Estimates, from a fitted model

For each compound: ML-estimated Debye temperature [kelvin]; ML-estimated volume per atom [Å³]; ML-estimated highest optical mode frequency [meV]
SrReGe3: 240 20.7 35
NiB2: 743 7.75 110
AlCTi: 751 12.51 85
DyCuSb₃: 214 24.1 23
BaMg₂Se₃: 259 26.4 35
Co0.3Ni0.7: 465 10.93 36
O₈Ga₄₁: 294 18.80 57
CsGa₂S₂: 196 28.1 47
TbGaSb₂: 239 25.2 23
V5GeO2: 506 11.67 67
ordered Sr₀.₅Ba₁.₅Ge: 170 37.1 19
Nb₂SnCo: 317 16.83 30
La₇In₀.₀₉Pd₂.₉₁ (P6₃mc, hexagonal): 157 30.5 18
LiZnF₃ (Pm3̄m, cubic): 472 10.30 66
Y4Ru7Ge6: 331 17.26 36
La₂Sn₂Ga: 236 28.2 24
LaAl₀.₁₆Cu₄.₈₄: 292 15.74 32
EuInNi2: 224 19.09 26
Ni₂PBrO₄: 408 13.01 130
Li₂NiGe: 377 12.51 56
Ta₀.₄Cr₀.₆Ir₂B₂ (Cc, monoclinic): 306 10.94 84
Cs₂ZnP₂: 173 32.2 50
ClNi2: 268 15.12 40
Au₉.₃₅Ni₁.₆₅Sb₃: 156 17.90 23